Machine-learning estimates, not calculations

## wurtzite AlN [P63mc], As on Al's site next to In on Al's site
estimated HSE results
remark: shallow levels aren't counted
(+2/0) thermodynamic transition level above the valence band edge: 3.11 eV